Q: What does ML-r2SCAN+rVV10 give for Lu–La–As–Sb metallic glass (65 at.% Lu, 17 at.% La, 13 at.% As and 5 at.% Sb) (remark: a learned potential made the glass)?
A: The mass density (ρ) is 9.75 g/cm³.

Task: estimate the ML-r2SCAN+rVV10 result for a-InHfZrGeOx (In:Hf:Zr:Ge = 34:31:26:9) (remark: a learned potential made the glass).
Answer: mass density (ρ) 7.09 g/cm³

Q: What does ML-r2SCAN+rVV10 give for a-Sb–Te–S (21 at.% Sb, 77 at.% Te and 2 at.% S) (remark: a learned potential made the glass)?
A: The mass density (ρ) is 5.82 g/cm³.

Q: What does ML-r2SCAN+rVV10 give for a-In–Ga–Se (25 at.% In, 13 at.% Ga and 62 at.% Se) (remark: a learned potential made the glass)?
A: The mass density (ρ) is 5.25 g/cm³.

Q: What does ML-r2SCAN+rVV10 give for a-HfNbZrOx (Hf:Nb:Zr = 75:21:4) (remark: a learned potential made the glass)?
A: The mass density (ρ) is 8.22 g/cm³.

Task: estimate the ML-r2SCAN+rVV10 result for a-Ag–Ge–Te–S (30 at.% Ag, 12 at.% Ge, 17 at.% Te and 41 at.% S) (remark: a learned potential made the glass).
Answer: mass density (ρ) 5.40 g/cm³

Task: estimate the ML-r2SCAN+rVV10 result for amorphous yttrium titanium oxide (Ti/(Y+Ti) = 0.13) (remark: a learned potential made the glass).
Answer: mass density (ρ) 5.00 g/cm³

Task: estimate the ML-r2SCAN+rVV10 result for a-TeBTiAlOx (Te:B:Ti:Al = 34:32:22:12) (remark: a learned potential made the glass).
Answer: mass density (ρ) 3.98 g/cm³

Q: What does ML-r2SCAN+rVV10 give for a-In–Ge–Sb (46 at.% In, 24 at.% Ge and 30 at.% Sb) (remark: a learned potential made the glass)?
A: The mass density (ρ) is 6.39 g/cm³.

Q: What does ML-r2SCAN+rVV10 give for a-ZnTaSnAlOx (Zn:Ta:Sn:Al = 47:36:8:9) (remark: a learned potential made the glass)?
A: The mass density (ρ) is 6.73 g/cm³.

Task: estimate the ML-r2SCAN+rVV10 result for amorphous Hf65Si35 oxynitride with 19% N (remark: a learned potential made the glass).
Answer: mass density (ρ) 7.24 g/cm³

Q: What does ML-DFT-r2SCAN give for Ni–Ta–B metallic glass (49 at.% Ni, 21 at.% Ta and 30 at.% B) (remark: a learned potential made the glass)?
A: The mass density (ρ) is 10.96 g/cm³.

Task: estimate the ML-DFT-r2SCAN result for Co–Fe–B metallic glass (50 at.% Co, 33 at.% Fe and 17 at.% B) (remark: a learned potential made the glass).
Answer: mass density (ρ) 8.02 g/cm³

Task: estimate the ML-r2SCAN+rVV10 result for a-AlMgKSiOx (Al:Mg:K:Si = 40:25:20:15) (remark: a learned potential made the glass).
Answer: mass density (ρ) 2.62 g/cm³

Q: What does ML-r2SCAN+rVV10 give for a-SiLaTiSrOx (Si:La:Ti:Sr = 34:30:27:9) (remark: a learned potential made the glass)?
A: The mass density (ρ) is 4.35 g/cm³.

Task: estimate the ML-DFT-r2SCAN result for Fe–Zr–B metallic glass (74 at.% Fe, 13 at.% Zr and 13 at.% B) (remark: a learned potential made the glass).
Answer: mass density (ρ) 7.31 g/cm³

Q: What does ML-r2SCAN+rVV10 give for a-W–Sb–Te–Se (13 at.% W, 31 at.% Sb, 29 at.% Te and 27 at.% Se) (remark: a learned potential made the glass)?
A: The mass density (ρ) is 6.00 g/cm³.

Task: estimate the ML-r2SCAN+rVV10 result for a-Si-Mg-B-O-N (cation ratio Si:Mg:B = 76:17:7, N/(N+O) = 0.15) (remark: a learned potential made the glass).
Answer: mass density (ρ) 2.48 g/cm³

Task: estimate the ML-DFT-r2SCAN result for Fe–Zr metallic glass (52 at.% Fe and 48 at.% Zr) (remark: a learned potential made the glass).
Answer: mass density (ρ) 7.06 g/cm³

Task: estimate the ML-DFT-r2SCAN result for W–Si–C metallic glass (62 at.% W, 33 at.% Si and 5 at.% C) (remark: a learned potential made the glass).
Answer: mass density (ρ) 14.09 g/cm³

Q: What does ML-r2SCAN+rVV10 give for amorphous hafnium zirconium barium oxide (Zr/(Hf+Zr+Ba) = 0.06, Ba/(Hf+Zr+Ba) = 0.03) (remark: a learned potential made the glass)?
A: The mass density (ρ) is 9.11 g/cm³.

Q: What does ML-r2SCAN+rVV10 give for a-Al–As–P–Te (59 at.% Al, 18 at.% As, 12 at.% P and 11 at.% Te) (remark: a learned potential made the glass)?
A: The mass density (ρ) is 3.97 g/cm³.

Task: estimate the ML-r2SCAN+rVV10 result for a-TeBaZrOx (Te:Ba:Zr = 63:33:4) (remark: a learned potential made the glass).
Answer: mass density (ρ) 5.29 g/cm³

Q: What does ML-r2SCAN+rVV10 give for amorphous Si68P32 oxide (remark: a learned potential made the glass)?
A: The mass density (ρ) is 2.33 g/cm³.

Task: estimate the ML-r2SCAN+rVV10 result for amorphous tin germanium silicon oxide (Sn0.68Ge0.18Si0.14O2) (remark: a learned potential made the glass).
Answer: mass density (ρ) 5.55 g/cm³

Task: estimate the ML-r2SCAN+rVV10 result for amorphous aluminum tin oxide (Sn/(Al+Sn) = 0.19) (remark: a learned potential made the glass).
Answer: mass density (ρ) 4.08 g/cm³

Q: What does ML-r2SCAN+rVV10 give for amorphous Si59Ba26Ni15 oxynitride with 36% N (remark: a learned potential made the glass)?
A: The mass density (ρ) is 3.91 g/cm³.

Q: What does ML-r2SCAN+rVV10 give for a-Si-B-O-N (cation ratio Si:B = 94:6, N/(N+O) = 0.44) (remark: a learned potential made the glass)?
A: The mass density (ρ) is 2.61 g/cm³.

Q: What does ML-r2SCAN+rVV10 give for a-SnInLuOx (Sn:In:Lu = 47:36:17) (remark: a learned potential made the glass)?
A: The mass density (ρ) is 7.18 g/cm³.

Task: estimate the ML-r2SCAN+rVV10 result for a-Nb-Sc-O-N (cation ratio Nb:Sc = 94:6, N/(N+O) = 0.5) (remark: a learned potential made the glass).
Answer: mass density (ρ) 4.99 g/cm³

Task: estimate the ML-r2SCAN+rVV10 result for a-LaTiOx (La:Ti = 58:42) (remark: a learned potential made the glass).
Answer: mass density (ρ) 5.44 g/cm³

Q: What does ML-DFT-r2SCAN give for Fe–Zr–Ta metallic glass (79 at.% Fe, 17 at.% Zr and 4 at.% Ta) (remark: a learned potential made the glass)?
A: The mass density (ρ) is 7.96 g/cm³.